Estimates, from a fitted model

ML-estimated band gap energy [eV]:
CrSeCl (space group Pmmn) is 1.46
As2Pb2S4.6Se0.4 is 1.66
Lu2P3N6Br3 is 4.31
Rb3B20 is 2.04
Cu1.59Ca0.4Zn1.03Ge0.99O4 is 2.49
Ba2MnS5 is 1.86
HgRb2Br4 is 3.34
BaNd2O4 is 4.63
ReNiO3 is 1.40
CoGaO3 is 2.10
Sr3Dy2Sb4Te16 (space group Pbcn) is 0.40
Lu7CsO11 is 5.15
Zn0.09Ga0.91As0.8Te0.2 is 1.30
Hg3PSe4Br is 2.25
Rb2AgBiBr6 is 2.10
Lu2FeCrS6 is 0.70
HgSrSiS4 is 3.23
RbAlS2 is 4.57
CaMg2C0.01N1.99 is 3.21
CsLaZn0.25Hg0.75Te3 is 1.82
OsO1.25Br1.75 is 0.70
Sr2SbPSe5 is 1.68
CsHoCdSe3 is 2.53
Sc2TeSe2 is 1.08
K0.3Cs0.7Sn2Br5 is 3.16
CdGeBi2Se5 is 0.81
K2P3 is 1.36
ReCs2H9 is 5.07
V2AgO5 is 1.57
Na0.05Ag0.95ZnGaTe3 is 1.29
Tl2ZnGeTe4 is 0.74
SnS0.4Se1.6 is 1.36